Estimates for ideal, clean interfaces

Crystal	Functional	Work of separation [J/m²]
R-3m HgIn(01-12) on top of Pnma Co2Si(100)	ML-predicted r²SCAN+rVV10	2.54